Estimates, from a fitted model

ML-estimated volume per atom [Å³/atom]
Zn$_{2}$Mg$_{2}$SF$_{6}$ = 12.62
K$_{0.85}$Cs$_{0.15}$CrSi$_{3}$O$_{8}$ (P$\bar{1}$, No. 2) = 13.81
YbLiS$_{2}$O$_{8}$ = 12.19
ErFBr = 21.6
Cl2N2O6Sb4V2Zr = 16.42
cesium pentafluorotellurate(IV) (CsTeF$_{5}$) = 19.71
Au$_{4}$MgK$_{2}$S$_{4}$ = 24.5
ErMo2AgO8 = 13.37